Task: estimate the ML-r²SCAN+rVV10 result for Al0.76Zr0.15Y0.09Ox glass (remark: a learned potential made the glass).
Answer: density 3.8 g/cm³

Q: What does ML-r²SCAN+rVV10 give for Sn0.43In0.25Hf0.17Ga0.15O1.8 glass (remark: a learned potential made the glass)?
A: The density is 7.0 g/cm³.

Q: What does ML-r²SCAN+rVV10 give for amorphous In62Mg30Ga8 oxide (remark: a learned potential made the glass)?
A: The density is 5.9 g/cm³.

Q: What does ML-r²SCAN+rVV10 give for Sn0.36Ga0.34Ge0.3O1.83 glass (remark: a learned potential made the glass)?
A: The density is 5.5 g/cm³.

Task: estimate the ML-r²SCAN+rVV10 result for Al0.6La0.27Hf0.13O1.57 glass (remark: a learned potential made the glass).
Answer: density 5.1 g/cm³

Task: estimate the ML-r²SCAN+rVV10 result for Ta0.53Y0.33Hf0.14O2.1 glass (remark: a learned potential made the glass).
Answer: density 7.5 g/cm³

Q: What does ML-r²SCAN+rVV10 give for amorphous Mg47Ta42B11 oxide (remark: a learned potential made the glass)?
A: The density is 5.9 g/cm³.

Q: What does ML-r²SCAN+rVV10 give for Te0.59Ga0.19As0.16Sb0.06 glass (remark: a learned potential made the glass)?
A: The density is 5.4 g/cm³.

Q: What does ML-r²SCAN+rVV10 give for amorphous Sb22Se66S12 (remark: a learned potential made the glass)?
A: The density is 4.6 g/cm³.

Task: estimate the ML-r²SCAN+rVV10 result for HfTeOx glass (Hf:Te = 86:14) (remark: a learned potential made the glass).
Answer: density 8.8 g/cm³

Q: What does ML-r²SCAN+rVV10 give for Sn0.52Zn0.24Ge0.24O1.76 glass (remark: a learned potential made the glass)?
A: The density is 5.9 g/cm³.

Q: What does ML-r²SCAN+rVV10 give for amorphous Si78Al13B9 oxide (remark: a learned potential made the glass)?
A: The density is 2.2 g/cm³.

Q: What does ML-r²SCAN+rVV10 give for amorphous Ga71Ni22Al7 oxynitride with 38% N (remark: a learned potential made the glass)?
A: The density is 5.2 g/cm³.

Q: What does ML-r²SCAN+rVV10 give for indium gallium tin oxide glass (Ga/(In+Ga+Sn) = 0.35, Sn/(In+Ga+Sn) = 0.14) (remark: a learned potential made the glass)?
A: The density is 6.4 g/cm³.

Task: estimate the ML-r²SCAN+rVV10 result for Ta0.47Si0.29Al0.24O2.11 glass (remark: a learned potential made the glass).
Answer: density 5.1 g/cm³

Q: What does ML-r²SCAN+rVV10 give for Hf0.63W0.21La0.16O2.13 glass (remark: a learned potential made the glass)?
A: The density is 8.0 g/cm³.